Estimates for ideal, clean interfaces

Compound  Functional  Remark  Result
MgBe2N2(0001)/trigonal GeO2(10-11)  ML-r2SCAN+rVV10  -  work of separation (WoS) 1.84 J m⁻²
MgI2(0001)/Ta2O5(100)  ML-r2SCAN+rVV10  -  work of separation (WoS) 0.26 J m⁻²
hexagonal YSi2(10-10)/ZnSb2O6(100)  ML-r2SCAN+rVV10  this method failed a lab check: work of separation  work of separation (WoS) 2.67 J m⁻²
CuAl(001)/LaCu2(10-10)  ML-r2SCAN+rVV10  -  work of separation (WoS) 2.81 J m⁻²
InBi(102)/HfO2(011) (Pbca)  ML-r2SCAN+rVV10  this method failed a lab check: work of separation  work of separation (WoS) 0.7 J m⁻²
NiAl(110) on LaGaO3(100) (orthorhombic perovskite structure)  ML-r2SCAN+rVV10  this method failed a lab check: a work of adhesion's change between two substrates  interfacial cleavage energy 1.54 J m⁻²
Cmcm YGe3(010) on I4/mmm Gd2BiO2(103)  ML-r2SCAN+rVV10  -  work of separation (WoS) 1.7 J m⁻²
Re(0001)/andalusite-structured Al2SiO5(001)  ML-r2SCAN+rVV10  this method failed a lab check: a work of adhesion's change between two substrates  interfacial cleavage energy 1.28 J m⁻²
NbGe2(0001)/PtF4(100)  ML-r2SCAN+rVV10  this method failed a lab check: work of separation  work of separation (WoS) 2.77 J m⁻²
TiSb2(101)/Ni2In3(10-10)  ML-r2SCAN+rVV10  -  work of separation (WoS) 2 J m⁻²
P63mc CdBr2(0001) on I4/mcm TlInSe2(100)  ML-r2SCAN+rVV10  -  work of separation (WoS) 0.18 J m⁻²
Fm-3m Pt(111) on Pnma BaBr2(001)  ML-r2SCAN+rVV10  this method failed a lab check: work of separation  work of separation (WoS) 0.82 J m⁻²
ilmenite-type CaSnO3(10-14)/CuGaSe2(110)  ML-r2SCAN+rVV10  -  work of separation (WoS) 1.05 J m⁻²
MnSb(10-10)/Nb2Se(001)  ML-r2SCAN+rVV10  -  work of separation (WoS) 0.99 J m⁻²
RuB2(001)/ScPt3(111)  ML-r2SCAN+rVV10  -  work of separation (WoS) 3.66 J m⁻²
Cu(001)/ζ-Fe2N-structured Mo2C(101)  ML-r2SCAN+rVV10  this method has passed no lab check, and failed one on pairs that react  interfacial cleavage energy 3.23 J m⁻²
YCu5(10-10)/HfS2(0001)  ML-r2SCAN+rVV10  this method failed a lab check: work of separation  work of separation (WoS) 1.5 J m⁻²
Pnma Ni2Ge(100) on Cmcm TaB(010)  ML-r2SCAN+rVV10  -  work of separation (WoS) 4.56 J m⁻²
Cmcm YGe3(010) on I4/mmm Ba4As2O(001)  ML-r2SCAN+rVV10  this method failed a lab check: work of separation  work of separation (WoS) 1.03 J m⁻²
Ca3SnO(100)/SiO2(001) (P4_12_12)  ML-r2SCAN+rVV10  -  work of separation (WoS) 1.85 J m⁻²
Fm-3m NbN(100) on P4/mbm V3B2(110)  ML-r2SCAN+rVV10  -  work of separation (WoS) 3.84 J m⁻²
TaC(100)/CdUO4(010)  ML-r2SCAN+rVV10  this method failed a lab check: work of separation  work of separation (WoS) 1.72 J m⁻²
Zr2InN(0001)/YSi(001)  ML-r2SCAN+rVV10  -  work of separation (WoS) 2.68 J m⁻²
FePt(001)/Pr2O2Te(101)  ML-r2SCAN+rVV10  this method failed a lab check: work of separation  work of separation (WoS) 1.59 J m⁻²
TiAlN2(001) [rock salt (100)]/InSe(0001) (P-6m2)  ML-r2SCAN+rVV10  this method failed a lab check: work of separation  work of separation (WoS) 0.82 J m⁻²
Ce(001) on LaOBr(001) (matlockite structure)  ML-r2SCAN+rVV10  this method failed a lab check: a work of adhesion's change between two substrates  interfacial cleavage energy 0.74 J m⁻²
Li(110)/FeSi2(110)  ML-r2SCAN+rVV10  this method failed a lab check: work of separation  work of separation (WoS) 2.32 J m⁻²
CuAu(101)/molybdenum disilicide-structured MoSi2(110)  ML-r2SCAN+rVV10  this method has passed no lab check, and failed one on pairs that react  interfacial cleavage energy 2.89 J m⁻²
Pb(001)/In2O3(01−12) (corundum type)  ML-r2SCAN+rVV10  this method failed a lab check: a work of adhesion's change between two substrates  interfacial cleavage energy 0.92 J m⁻²
NbIr(100)/RuIn3(001)  ML-r2SCAN+rVV10  this method failed a lab check: work of separation  work of separation (WoS) 3.4 J m⁻²
TmTl(110)/MgSe(100)  ML-r2SCAN+rVV10  this method failed a lab check: work of separation  work of separation (WoS) 0.96 J m⁻²
Nb2AlC(0001)/Tb(0001)  ML-r2SCAN+rVV10  -  work of separation (WoS) 3.27 J m⁻²